# Learned estimates of DFT results for possibly hypothetical materials

tetragonal Sr₂CaPd₄Sn₃ (P4/nmm); ML-DFT (r2SCAN); ρλ along the worst axis: 32.6 ×10⁻¹⁶ Ω m²
Sr2Pd4GeSb3 (P-4m2); ML-DFT (r2SCAN); imaginary part of the interband dielectric function at 0.75 eV: 38.0
Ra2InO3Cl (I-4), at 300 K; ML-DFT (r2SCAN); median phonon MFP for thermal transport: 17.5 nm
trigonal SrPtTeO₆ (P312); ML-DFT (r2SCAN); polaron effective mass mp* (holes): 11.4 m_e